Within ML-DFT-r2SCAN, a (012) slab of GaAlMg6 (P21/m, #11) is found to have a surface energy of 0.69 J m⁻².

Within ML-r2SCAN+rVV10, a (21-3) slab of SnAl3CuAs4Se (P1, #1) is found to have a surface energy of 0.82 J m⁻².

A (10-12) slab of Cd2S (P63/mmc, #194) was studied in ML-r2SCAN+rVV10, where its surface energy equals 0.45 J m⁻².

Within ML-DFT-r2SCAN, a (10-11) slab of Pb5Ba15C2Se3S15 (R3m, #160) is found to have a surface energy of 0.45 J m⁻².

A (100) slab of Mg2BaAs2 (Pnma, #62) was studied in ML-r2SCAN+rVV10, where its surface energy equals 0.81 J m⁻².

Within ML-DFT-r2SCAN, a (015) slab of PdNi2 (Immm, #71) is found to have a surface energy of 1.83 J m⁻².

Within ML-r2SCAN+rVV10, a (010) slab of TiAu2K2Te4 (I222, #23) is found to have a surface energy of 0.28 J m⁻².

Within ML-r2SCAN+rVV10, a (13-3) slab of Be2CaSe3 (Cc, #9) is found to have a surface energy of 0.55 J m⁻².

A (110) slab of MnLiN (Pmn21, #31) was studied in ML-DFT-r2SCAN, where its surface energy equals 0.97 J m⁻².

A (112) slab of PdInZn4Zr5 (P4/mmm, #123) was studied in ML-DFT-r2SCAN, where its surface energy equals 1.64 J m⁻².

Within ML-DFT-r2SCAN, a (20-21) slab of Zn5Ca (P-3m1, #164) is found to have a surface energy of 1.01 J m⁻².

Within ML-r2SCAN+rVV10, a (1-10) slab of Tl2GeS3 (P-1, #2) is found to have a surface energy of 0.25 J m⁻².